Properties predicted by machine learning for possibly hypothetical materials:

Formula	Symmetry	Theory	Bulk resistivity at room temperature [μΩ-cm]
rhombohedral PtPd8Ca3	R-3m	ML-DFT-PBEsol	35